# Neural-network predictions for possibly hypothetical materials (not calculations)

compound; symmetry; case; functional; remark; result
Ba3LaSn4O12; Im-3m; -; ML-DFT-r2SCAN; -; G-modulus 90 GPa
Sr0.5Pb0.5Zr0.5Hf0.5O3/BaZr0.25Ti0.75O3 on SrTiO3(001); -; -; an ML model of a dielectric-dependent hybrid + SOC; this method failed a lab check; Ec(BaZr0.25Ti0.75O3) - Ec(Sr0.5Pb0.5Zr0.5Hf0.5O3) -1.42 eV
Mo3RaBa2O12; C2/m; -; ML-DFT-r2SCAN; -; G-modulus 18.6 GPa
ZnBeSe2; Pmn21; -; ML-r2SCAN+rVV10; -; me* 0.33 m_e
Sb; R-3m; dilute Ti solute; ML-r2SCAN+rVV10; -; ΔH_sol (elemental solute reference) 0.70 eV
interface of SiGe (Ge content 96.875%) with InGaP (In content 6.25%), strained to GaAs (001); -; -; ML-HSE06 + SOC; this method failed a lab check; Ec(In0.0625Ga0.9375P) - Ec(Si0.03125Ge0.96875) 0.03 eV
Zr4N5; C2/m; (001) surface; ML-DFT-r2SCAN; -; work function φ 3.67 eV
La4Y6Cr12Ge18O5; P21/m; -; ML-DFT-PBEsol; -; formation energy -0.91 eV/atom
La2MnO4; Imma; -; ML-DFT-HSE06; -; estimated band gap 2.64 eV
Sc7Pt4Sm3; C2/m; (001) facet; ML-DFT-r2SCAN; -; work function φ 2.99 eV
Cu3Nb3SeI6Cl4; Cc; -; ML-DFT-r2SCAN; -; optical dielectric constant calculated with r2SCAN 6.25
InGa3S5; P21; (102) surface; ML-r2SCAN+rVV10; -; surface energy σ 0.45 J m-2
MgNi3O4; Pm-3m; (111) surface, from the bulk band edges; ML-DFT-r2SCAN; -; IP 5.17 eV
fcc Pt(110)/perovskite YScO3(110) stack; -; -; ML-r2SCAN+rVV10 with HSE06 band edges; this method failed a lab check; electron barrier height 3.82 eV
Sn8Cd7ZnRb16Te32; I-4; -; ML-DFT-r2SCAN; -; formation energy -0.78 eV/atom
non-crystalline B42Lu5.2O16.9N35.9; -; -; ML-r2SCAN+rVV10; a learned potential made the glass; mass density 3.31 g/cm^3